Machine-learning estimates for materials that may not exist.

Within ML-r2SCAN+rVV10, BaSrCa2Sb2S (I4/mmm) is found to have a predicted band gap volume deformation potential of 1.94 eV.
Rb2AgNbS4 (Fddd) was studied in ML-r2SCAN+rVV10, where its predicted band gap volume deformation potential equals 0.09 eV.
monoclinic V3GeI6OF9 (C2) was studied in ML-r2SCAN+U, where its predicted band gap volume deformation potential equals 0.35 eV.
monoclinic C5H9Cl5MoHfO2 (P2_1) was studied in ML-r2SCAN+rVV10, where its predicted band gap volume deformation potential equals 0.43 eV.
Within ML-r²SCAN, cubic Cs4CoF7 (F-43m) is found to have a predicted band gap volume deformation potential of 0.39 eV.
trigonal MgGa10O16 (P3m1) was studied in ML-r²SCAN, where its predicted band gap volume deformation potential equals -8.34 eV.
chalcopyrite BeGeP2 was studied in ML-r²SCAN, where its predicted band gap volume deformation potential equals 2.17 eV.
tetragonal SrBi2O4 (I4_1) was studied in ML-r²SCAN, where its predicted band gap volume deformation potential equals 1.66 eV.
Within ML-r2SCAN+rVV10, trigonal Ga2AsTe (P-3m1) is found to have a predicted band gap volume deformation potential of 2.92 eV.
trigonal Y2OS2 (P-3m1) was studied in ML-r2SCAN+rVV10, where its predicted band gap volume deformation potential equals 2.23 eV.
Fr2NaCeCl6 (C2/c) was studied in ML-r2SCAN+U, where its predicted band gap volume deformation potential equals 0.10 eV.
tetragonal Li2Ce2TiMnO8 (P4/nmm) was studied in ML-r2SCAN+U, where its predicted band gap volume deformation potential equals 3.10 eV.
Within ML-r²SCAN, Ca4B6O12Se (I-43m) is found to have a predicted band gap volume deformation potential of -7.10 eV.
orthorhombic KRb2Al3Br12 (Pnma) was studied in ML-r2SCAN+U+rVV10, where its predicted band gap volume deformation potential equals -1.03 eV.
rhombohedral HgGa4P4S (R3m) was studied in ML-r²SCAN, where its predicted band gap volume deformation potential equals -5.56 eV.
monoclinic Al4CaSe7 (Pc) was studied in ML-r2SCAN+rVV10, where its predicted band gap volume deformation potential equals -0.70 eV.